| crystal | space group | theory | visible transmittance T_vis at a film thickness of 10 nm [%] |
|---|---|---|---|
| orthorhombic Al2GaCo | Imm2 | ML-DFT-r2SCAN | 17.0 |